All results below come from a machine-learned surrogate that estimates what the named method would give; none is a calculation or measurement. Some random noise has been added.

Using ML-estimated HSE06 hybrid DFT, we find that the binding energy (drop in energy from two distant neutral defects to one neutral pair) for a pair of adjacent defects in single-layer WSe₂ comprising the hydrogen-on-Se substitution and substitutional niobium on the W site is 1.2 eV.
Going by ML-estimated r²SCAN+rVV10, the relaxed work of adhesion for the Cu(001)-on-WC-ended W₂C(110) (ζ-Fe2N structure) interface carrying nitrogen at a coverage of 0.75 ML (remark: this method has passed no lab check, and failed one on pairs that react) should be about 1.8 J/m^2.
For a system consisting of germanium occupying one Si site at the boundary between Si(001) and a film of amorphous Al₂Mg₂O₅ (remark: an idealized interface; a learned potential made the glass), the ML-estimated r2SCAN meta-GGA dopant segregation energy (best interface site relative to the semiconductor interior, negative if the interface is preferred) is about 0.2 eV.
We report the ML-estimated r2SCAN meta-GGA relaxed separation work (lower of the values for leaving the impurity on the film or on the substrate) for an interface holding sulfur at 3.0 atoms per nm² between Bi(0001) and TaN-ended TaN(10-11) (tungsten carbide structure) (remark: not checked against measurements) as 0.3 J/m^2.
The ML-estimated r2SCAN meta-GGA functional places the segregation energy (final minus initial energy as the dopant leaves the semiconductor interior for the best interface site) for molybdenum at an interstitial site at the boundary between Ge(110) and a film of Cu (fcc) (remark: an idealized interface) at -2.1 eV.
The interfacial segregation energy (energy at the preferred interface site, taking the semiconductor interior as zero) obtained with ML-estimated r2SCAN meta-GGA for interstitial zinc at the interface that SiGe(001) forms with Pt₃Si (cementite type) (remark: an idealized interface) is -2.5 eV.
Note that the ML-estimated HSE06 hybrid DFT binding energy of the complex for neutral pair from neutral constituents (> 0 is attractive) for a B–Cu defect pair (B_{Ce}–Cu_{i}) in ceria (CeO2) (#225) is 2.6 eV.
When a carbon dopant on an antimony site neighboring a carbon dopant on an antimony site in gallium(III) antimonide-I is treated with ML-estimated HSE06 hybrid DFT, the binding energy (positive if they attract) (between neutral defects) is -0.40 eV.
With ML-estimated HSE06 hybrid DFT, the neutral-pair binding energy for the defect formed when a vacant S site captures an added molybdenum atom on top of the layer in single-layer MoS₂ is about 2.5 eV.
For the C-Mo pair (C_i–Mo_i) in ferroelectric orthorhombic HfO2, the binding energy (positive if they attract) (between neutral defects) expected from ML-estimated HSE06 hybrid DFT is about 3.08 eV.
The predicted interfacial segregation energy (energy at the preferred interface site, taking the semiconductor interior as zero) for one aluminum atom in an interstitial position placed at the Ni₃Ge-on-Ge(110) interface (remark: an idealized interface), using ML-estimated r2SCAN meta-GGA, is -3.21 eV.
The ML-estimated HSE06 hybrid DFT association energy (neutral defects, energy cost of separating the pair) for the calcium–titanium complex (Ca$_{Si}$–Ti$_{i}$) in silicon-I is 2.3 eV.
